Surrogate-model predictions

{"compound": "zincblende BAs", "space_group": "#216", "system": "migration of the Pd interstitial, q = +1", "method": "surrogate hybrid DFT (HSE06)", "migration barrier [eV]": 1.02}
{"compound": "polar orthorhombic HfO2", "space_group": "#29", "system": "migration of the S interstitial, q = 0", "method": "estimated hybrid DFT (HSE06)", "migration barrier [eV]": 0.97}
{"compound": "4H-SiC", "space_group": "#186", "system": "migration of the Cu interstitial, q = 0", "method": "ML-predicted DFT (r2SCAN)", "migration barrier [eV]": 1.23}
{"compound": "zircon-type HfSiO4", "space_group": "#141", "system": "migration of the Se interstitial, q = +6", "method": "ML-estimated hybrid DFT (HSE06)", "migration barrier [eV]": 2.08}
{"compound": "GaAs", "system": "migration of the Sr interstitial, q = +2", "method": "ML-estimated DFT (r2SCAN)", "migration barrier [eV]": 1.46}
{"compound": "fluorite-type CaF2", "space_group": "#225", "system": "migration of the vanadium interstitial, q = +2", "method": "surrogate hybrid DFT (HSE06)", "migration barrier [eV]": 2.23}